{"formula": "InxGa1−xSb (x = 0.0625)/InAs1−xPx (x = 0.875) heterojunction on a (001) In0.375Ga0.625As substrate", "xc": "ML-HSE06 + spin-orbit coupling", "remark": "this method failed a lab check", "electron barrier from the first layer into the second [eV]": -0.5}
{"formula": "InP/Al0.5Ga0.5As0.9375P0.0625 heterojunction on a (001) InP substrate", "xc": "ML-HSE06 + spin-orbit coupling", "remark": "this method failed a lab check", "electron barrier from the first layer into the second [eV]": 0.4}
{"formula": "In0.5Al0.5As0.5625P0.4375/GaAs0.1875Sb0.8125 on InP(110)", "xc": "ML-HSE06 + spin-orbit coupling", "remark": "this method failed a lab check", "electron barrier from the first layer into the second [eV]": 0.1}
{"formula": "InxGa1−xAs (x = 0.125)/In0.0625Al0.5625Ga0.375As0.875P0.125 heterojunction on a (110) Si0.5Ge0.5 substrate", "xc": "ML-HSE06 + spin-orbit coupling", "remark": "this method failed a lab check", "electron barrier from the first layer into the second [eV]": 0.2}
{"formula": "HgxMg1−xSe (x = 0.5)/CdTe heterojunction on a (001) ZnTe substrate", "xc": "ML-HSE06 + spin-orbit coupling", "remark": "this method failed a lab check", "electron barrier from the first layer into the second [eV]": 0.8}
{"formula": "ZnO/AlxGa1−xN (x = 0.375) heterojunction on a (10−10) Al0.1875Ga0.8125N substrate", "xc": "ML-HSE06 + spin-orbit coupling", "remark": "this method failed a lab check", "electron barrier from the first layer into the second [eV]": 0.8}
{"formula": "CdSe/ZnS1−xTex (x = 0.5625) heterojunction on a (001) InP substrate", "xc": "ML-HSE06 + spin-orbit coupling", "remark": "this method failed a lab check", "electron barrier from the first layer into the second [eV]": 1.1}
{"formula": "In0.0625Ga0.9375As0.625Sb0.375/In0.4375Al0.5625As0.1875P0.8125 heterojunction on a (110) InP substrate", "xc": "ML-HSE06 + spin-orbit coupling", "remark": "this method failed a lab check", "electron barrier from the first layer into the second [eV]": 0.3}
{"formula": "ZnS0.5Te0.5/Al0.4375Ga0.5625As on In0.5Al0.5As0.625Sb0.375(001)", "xc": "ML-HSE06 + spin-orbit coupling", "remark": "this method failed a lab check", "electron barrier from the first layer into the second [eV]": -0.3}
{"formula": "Si0.875Ge0.125/Si0.375Ge0.625 on Ge0.9Sn0.1(001)", "xc": "ML-HSE06 + spin-orbit coupling", "remark": "this method failed a lab check", "electron barrier from the first layer into the second [eV]": 0.4}
{"formula": "AlP1−xSbx (x = 0.8125)/In0.625Ga0.375As0.5P0.5 heterojunction on a (001) InP substrate", "xc": "ML-HSE06 + spin-orbit coupling", "remark": "this method failed a lab check", "electron barrier from the first layer into the second [eV]": -0.7}
{"formula": "Al0.625Ga0.375As0.0625Sb0.9375/In0.6875Al0.0625Ga0.25As heterojunction on a (001) GaSb substrate", "xc": "ML-HSE06 + spin-orbit coupling", "remark": "this method failed a lab check", "electron barrier from the first layer into the second [eV]": -1.3}